compound; space group; system; theory; remark; result
Lu16O16TeSe7; C2/m; -; ML-r2SCAN; -; bulk modulus B0 106 GPa
tetragonal La2Nb5PbZr2; P4/mmm, #123; -; ML-r2SCAN; -; modulus of rigidity (G) 25 GPa
Y2ZrBO6; Cmc21; -; ML-PBE0; -; estimated energy gap 2.0 eV
rhombohedral AlSbSeZn; R3m, #160; 300 K; ML-r²SCAN+rVV10; -; lattice thermal conductivity κl in the absence of isotopic disorder 10 W/m·K
cubic Ca4S3Se; P-43m, #215; -; ML-HSE06; -; estimated energy gap 4.1 eV
a-(SiO2)0.98(Al2O3)0.02; -; -; ML-r²SCAN+rVV10; a learned potential made the glass; Young modulus 69 GPa
monoclinic Ge3S8Sn; P2, #3; -; ML-HSE06; -; static εr 8
monoclinic Br3Cl2HK6; C2/m, #12; missing Cl atom, in the growth environment that most promotes this defect; ML-r²SCAN+rVV10 with HSE06 band edges; further charges may be stable; formation energy with the Fermi level at midgap 0.2 eV
InGaAs (37.5% In)/In0.1875Ga0.8125As0.0625P0.125Sb0.8125 interface on In0.125Ga0.875Sb(110); -; -; ML-HSE06 + SOC; this method failed a lab check; valence band step from In0.1875Ga0.8125As0.0625P0.125Sb0.8125 to In0.375Ga0.625As -0.3 eV
triclinic CaCu2GeS3Te; P1, #1; -; ML-r2SCAN; -; isotope-pure κph at room temperature, averaged over directions (BTE, r2SCAN) 1.3 W/m·K
monoclinic EuNa5P4Ta; Cc, #9; -; ML-r²SCAN+rVV10; without LO-TO splitting; highest Γ-point phonon frequency 425 cm^-1
tetragonal O12Pb4Si3Zr; I4mm, #107; 300 K; ML-r2SCAN; -; lattice thermal conductivity κl in the absence of isotopic disorder 1.4 W/m·K
a-Ge15Si8Te77 (at.%); -; -; ML-r²SCAN+rVV10; a learned potential made the glass; Young modulus 19 GPa
triclinic Cl6H20In16N6O2Re; P-1, #2; -; ML-HSE06; -; estimated energy gap 1.1 eV
RbSb(SO4)2; R32; -; ML-HSE06; -; estimated energy gap 5.3 eV
monoclinic Ge2Mg7N9Nb; P2_1/m, #11; neutral missing Mg atom, Mg-rich conditions; ML-r2SCAN; -; E_form 5.1 eV
SrPt2O3; Pnma; (010) surface; ML-r²SCAN+rVV10; -; surface energy per unit area 1.3 J m⁻²
(110) tetragonal Al6Cu7ScSnU surface; I4/mmm, #139; -; ML-RPBE; -; DFT-RPBE CH3 adsorption energy 0.5 eV
monoclinic Al2CaHHf3LaMgO13; P2_1/m, #11; 300 K; ML-r2SCAN; -; lattice thermal conductivity κl in the absence of isotopic disorder 3 W/m·K
P4/nmm BaHBr(101) on P21/c HfO2(10-1); -; -; ML-r²SCAN+rVV10 with HSE06 band edges; -; valence band step from HfO2 to BaHBr 1.1 eV
rhombohedral Ag15HgNbO16S3Te4; R3, #146; -; ML-r2SCAN; -; modulus of rigidity (G) 13 GPa
a-Al10Se11S79 (at.%); -; -; ML-r²SCAN+rVV10; a learned potential made the glass; density 2.3 g/cm³
Cd7BeTe8; F-43m; Te on Be's site; ML-DD-RSH-CAM; further charges may be stable; (+/0) thermodynamic transition level above the valence band edge 0.5 eV
orthorhombic AuNa2Sb; Cmcm, #63; Sn dopant on a Sb site; ML-HSE06; further charges may be stable; (0/-) thermodynamic transition level above the valence band edge 0.4 eV